Estimated by a model fitted to DFT

alpha-quartz SiO2, Be_{Si}–Se_{O} / surrogate HSE06 (remark: shallow levels aren't counted) / charge-state transition level (2+/1+) referenced to the VBM: 1.27 eV